Properties predicted by machine learning (not simulated directly).

Within ML-r²SCAN+rVV10, Ru(0001)/SnO2(101) (remark: this method failed a lab check) is found to have a reversible work per unit area to separate the interface into two free surfaces of 2.48 J/m².
Na(110)/Ta2Si(101) was studied in ML-r²SCAN+rVV10 (remark: this method failed a lab check), where its reversible work per unit area to separate the interface into two free surfaces equals 1.36 J/m².
Ni(001)/Mo2C(111) was studied in ML-r²SCAN+rVV10 (remark: this method failed a lab check), where its reversible work per unit area to separate the interface into two free surfaces equals 4.08 J/m².
Within ML-r²SCAN+rVV10, CuPd(110) on Pd2Si(11−21) (Fe2P structure) (remark: this method failed a lab check) is found to have a reversible work per unit area to separate the interface into two free surfaces of 3.31 J/m².
Re(0001) on HfO2(001) (tetragonal zirconia structure) was studied in ML-r²SCAN+rVV10 (remark: this method failed a lab check), where its reversible work per unit area to separate the interface into two free surfaces equals 1.56 J/m².
Within ML-r²SCAN+rVV10, Bi(0001) on CaCO3(10−14) (calcite structure) (remark: this method failed a lab check) is found to have a reversible work per unit area to separate the interface into two free surfaces of 0.26 J/m².
Co(0001)/MoO2(−101) was studied in ML-r²SCAN+rVV10 (remark: this method failed a lab check), where its reversible work per unit area to separate the interface into two free surfaces equals 1.87 J/m².
Au(111)/BiOCl(001) was studied in ML-r²SCAN+rVV10 (remark: this method failed a lab check), where its reversible work per unit area to separate the interface into two free surfaces equals 0.39 J/m².
Within ML-r²SCAN+rVV10, Al(001)/CaTiO3(001) (remark: this method failed a lab check) is found to have a reversible work per unit area to separate the interface into two free surfaces of 1.28 J/m².
K(110)/tetragonal zirconia-type ZrO2(001) was studied in ML-r²SCAN+rVV10 (remark: this method failed a lab check), where its reversible work per unit area to separate the interface into two free surfaces equals 0.57 J/m².
Within ML-r²SCAN+rVV10, Ce(001)/MoSi2(110) (remark: this method failed a lab check) is found to have a reversible work per unit area to separate the interface into two free surfaces of 3.19 J/m².
Within ML-r²SCAN+rVV10, Ba(110) on Y2SiO5(001) (X2 oxyorthosilicate structure) (remark: this method failed a lab check) is found to have a reversible work per unit area to separate the interface into two free surfaces of 1.00 J/m².